According to ML-r2SCAN+rVV10 with HSE06 band edges, interstitial H in V2O5 (C2/m) (remark: further charges may be stable) has a (1+/0) CTL above the VBM of 2.5 eV.
At the ML-r2SCAN with HSE06 band edges level, the Pd_Ti defect in Ti₃PdO₈ (Immm, no. 71) (remark: further charges may be stable) shows a (1+/0) CTL above the VBM of 0.6 eV.
According to ML-HSE06, the O_Se defect in SrTeSe₃ (Pnma, no. 62) (remark: further charges may be stable) has a (1+/0) CTL above the VBM of 0.1 eV.
According to ML-r2SCAN with HSE06 band edges, Al on Zn's site in ZnBeSe2 (I-42d) (remark: further charges may be stable) has a (1+/0) CTL above the VBM of 3.2 eV.
According to ML-r2SCAN with HSE06 band edges, the Cl_O defect in Pb₅Ti₅O₁₄ (P1, no. 1) (remark: further charges may be stable) has a (1+/0) CTL above the VBM of 0.8 eV.
At the ML-HSE06 level, the Al_Zn defect in barium zincate (BaZnO₂) (P3₁21, no. 152) (remark: further charges may be stable) shows a (1+/0) CTL above the VBM of 3.9 eV.
At the ML-r2SCAN with HSE06 band edges level, the Ni_Nb defect in Cu₆TaNbSe₈ (F-43m, no. 216) (remark: further charges may be stable) shows a (1+/0) CTL above the VBM of 0.5 eV.
According to ML-r2SCAN with HSE06 band edges, the Co_Li defect in LiCuHfSe₃ (Pnma, no. 62) (remark: further charges may be stable) has a (1+/0) CTL above the VBM of 0.7 eV.
According to ML-r2SCAN with HSE06 band edges, the La_Ca defect in CaGe₇P₁₀ (P1, no. 1) (remark: further charges may be stable) has a (1+/0) CTL above the VBM of 1.2 eV.
According to ML-HSE06, Mg on Cu's site in Cu2CdGeTe2S2 (C2) (remark: further charges may be stable) has a (1+/0) CTL above the VBM of 1.0 eV.
At the ML-r2SCAN with HSE06 band edges level, the F_O defect in Mg₅CdO₆ (C2/m, no. 12) (remark: further charges may be stable) shows a (1+/0) CTL above the VBM of 4.5 eV.
At the ML-HSE06 level, the Hᵢ defect in Ga₃Al₂N₅ (P-6m2, no. 187) (remark: further charges may be stable) shows a (1+/0) CTL above the VBM of 2.6 eV.
At the ML-HSE06 level, the Va_O defect in GeWO₄ (Pnna, no. 52) (remark: further charges may be stable) shows a (1+/0) CTL above the VBM of 1.7 eV.
According to ML-HSE06, the Cl_O defect in barium zirconate (BaZrO₃) (R-3c, no. 167) (remark: further charges may be stable) has a (1+/0) CTL above the VBM of 4.7 eV.
According to ML-r2SCAN+rVV10 with HSE06 band edges, Mn on Rb's site in CsRbCuP (P21/m) (remark: further charges may be stable) has a (1+/0) CTL above the VBM of 0.9 eV.